Estimated by a model fitted to DFT

According to ML-predicted r2SCAN+rVV10, the W(110)/MgB2(10−11) interface (remark: this method has passed no lab check, and failed one on pairs that react) has a work of separation (WoS) of 4.27 J/m^2. According to ML-predicted r2SCAN+rVV10, P-3m1 BaMg2Sb2(0001) on Fm-3m HfO2(111) has a work of interfacial separation of 0.77 J/m^2.